Rough figures, taken from calculations and perturbed at random

Q: What does approximate DFT-HSE06 give for the Mg(Si)-Mg(Si) associate in 4H-silicon carbide (#186) (remark: Mg_Si–Mg_Si can rearrange into a lower defect)?
A: The transition level above valence band (+1/0) is 0.17 eV.

Task: estimate the approximate DFT-HSE06 result for P vacancy in zinc-blende GaP (F-43m) (remark: v_P(-3) can rearrange into a lower defect; v_P can rearrange into a lower defect; a lower state of v_P(-3) may be missing).
Answer: transition level above valence band (-1/-3) 1.58 eV

Task: estimate the approximate DFT-HSE06 result for a La(Ca) center in fluorite calcium fluoride.
Answer: transition level above valence band (+1/0) 8.45 eV

Q: What does approximate DFT-HSE06 give for the Zn(In)-Be(In) associate in zinc-blende indium phosphide (#216) (remark: the host may rearrange around Be_In–Zn_In(0))?
A: The transition level above valence band (0/-2) is 0.45 eV.

Q: What does approximate DFT-HSE06 give for the N(i)-Ge(Al) associate in 2H-aluminum nitride?
A: The transition level above valence band (+2/+1) is 1.2 eV.

Task: estimate the approximate DFT-HSE06 result for C on O's site next to Sn on Hf's site in monoclinic HfO2 (P21/c).
Answer: transition level above valence band (+2/-2) 3.04 eV

Q: What does approximate DFT-HSE06 give for the V(O)-Na(Mg) associate in cubic MgO (magnesium oxide) (#225)?
A: The transition level above valence band (+1/0) is 3.11 eV.

Task: estimate the approximate DFT-HSE06 result for the Sc(Hf)-F(O) associate in monoclinic HfZrO4 (HZO) (#7) (chemically ordered alloy).
Answer: transition level above valence band (+1/0) 1.01 eV